Rough figures, taken from calculations and perturbed at random.

The approximate PBE0 number for the (-/2-) double acceptor level above the valence band of the In(Ga)–C(O) pair in monoclinic gallium sesquioxide is 3.59 eV.
The value we adopt for the approximate r2SCAN (VASP, unrelaxed) electron barrier height shift of S for Si in the film (site 2, with 4 Ti and 2 Si as neighbours) at a contact of amorphous Ti0.50Si0.50 on Si, wide sample 3 is about -0.1 eV.
The entry for S migration by the interstitial mechanism in SiC (P63mc, 4H, charge 0) records the approximate DFT-r2SCAN 3D migration energy Em (upper bound) as 2.40 eV.
In the case of Cu_i at the In0.5Al0.5P/In0.5Ga0.5P(001) heterointerface (1.55×10¹⁴ per cm²), the segregation energy E_seg from the In0.5Al0.5P interior from approximate DFT-r2SCAN is about -0.06 eV.
The short answer is that the approximate HSE06 + SOC valence-band edge of the first layer above that of the second layer for In0.4375Al0.5625As0.375P0.625/GaAs on GaAs(110) is -0.56 eV.
Within the approximate DFT-r2SCAN approximation, the work of separation W_sep without relaxation for a MoNi gate on ZrO2 (remark: a learned potential made the glass) takes the value about 2.88 J/m^2.
